All results below come from a machine-learned surrogate that estimates what the named method would give; none is a calculation or measurement. Some random noise has been added.

Using ML-predicted HSE06, we find that the pair binding energy (positive means attraction) for neutral defects for Nb on W's site next to Ni on W's site in 2H-WSe2 (P63/mmc) is 0.52 eV.
Our ML-predicted HSE06 estimate of the Eb for neutral defects (positive means attraction) for a vacancy of Y next to S on O's site in cubic Y2O3 (Ia-3) is 2.56 eV.
ML-predicted HSE06 puts the E_bind (neutral pair from neutral constituents, positive if bound) for the vanadium interstitial neighboring a N dopant on an As site in CuAu-type InGaAs2 (atomically ordered alloy) at 1.5 eV.
[ML-predicted HSE06] The complex binding energy for neutral defects (positive = bound) for a vacant O site adjacent to substitutional Y on the Cu site in Cu₂O (Pn3̄m) is -0.5 eV.
Result for a V<sub>Se</sub>-Sc<sub>W</sub> pair in 2H-Se<sub>2</sub>W, ML-predicted HSE06 level, binding energy (positive if they attract) (between neutral defects): 0.7 eV.
Density functional theory with ML-predicted HSE06 puts the binding energy of the complex (neutral pair from neutral constituents, positive = bound) for a defect pair of platinum on the silicon site and the vanadium interstitial in sinoite (N₂OSi₂) at 6.70 eV.
With ML-predicted HSE06, the binding energy (neutral pair from neutral constituents, positive if bound) for the (F$_{S}$ + Cu$_{i}$) complex in cubic ZnS is 0.3 eV.
ML-predicted HSE06 association energy (energy released on pairing, with all species neutral) for Sc substituting for Mo next to one Li atom adsorbed on the sheet in 1L-MoSe2: 2.2 eV.
Going by ML-predicted HSE06, the pair binding strength (energy by which the neutral pair lies below its separate neutral constituents) for a complex of the S adatom and B substituting for Te at nearest-neighbour separation in 1L-MoTe2 should be 2.75 eV.
